Estimates, from a fitted model

# ML-estimated band gap [electronvolts]; ML-estimated maximum zone-centre phonon frequency [cm⁻¹]
Cu0.4Al1.6Se1.9, 2.2 420
NdCs4I6Cl, 4.4 150
CdTe0.95S0.05, 1.5 210
HfMoH2O6 (Pnn2, No. 34), 3.7 2100
Tb2ZnS4, 2.8 350
Ba2Ge2CrS6O, 2.3 650
K1.6Na0.4Sb4O11, 3.5 890
Cu2.99Co0.01KO0.396, 1.6 400
Gd2CoTiO6 (P21/c, No. 14), 2.0 700
Ca2Zn(BO3)2, 5.4 1300
BaMgGeSe4, 2.5 350
Sr2Fe2S2O11, 2.5 1200
EuCoSnS4, 1.6 370
Sr3Cd2GeTe2Se5, 1.9 260
LaSi3O5, 4.4 1000
As0.7821Sb0.0079Er1.15S3.06, 2.1 390